Importantly, the ML-estimated heat conductivity of Rb4BaBr6 is 1.7 W/(m K). Students should remember that AlSi2As has an ML-estimated total thermal conductivity of 54 W/mK.